These calculated values have been blurred a little, so none is exact.

Next is Mn in place of Al or In at the interface of In0.5Al0.5As on InP(001) (1.43×10¹⁴ per cm²), where approximate HSE06 hybrid DFT puts the interface segregation energy with respect to a bulk-like site in InP at about 0.04 eV.
System: a substitutional Be impurity (Al or Ga site) at the AlAs/GaAs(001) interface (1.56×10¹⁴ per cm²); functional: approximate HSE06 hybrid DFT; interface segregation energy with respect to a bulk-like site in AlAs: -0.36 eV.
Next is substitutional Sb on Ge or Si sites at the Si0.5Ge0.5/Ge(001) interface (0.78×10¹⁴ per cm²) (remark: the alloy is an ordered stand-in), where approximate r2SCAN meta-GGA puts the interface segregation energy with respect to a bulk-like site in Si0.5Ge0.5 at 0.0 eV.
Based on approximate r2SCAN meta-GGA, the impurity energy at the interface relative to the Si interior for interstitial Na at the Ge/Si(111) interface (1.95×10¹⁴ per cm²) is estimated at about -0.19 eV.
Method: approximate r2SCAN meta-GGA; property: interface segregation energy with respect to a bulk-like site in Si0.75Ge0.25; structure: Bi_Ge or Bi_Si at the interface between Si and the Si0.75Ge0.25(001) substrate (1.66×10¹⁴ per cm²) (remark: the alloy is an ordered stand-in); value: -0.02 eV.
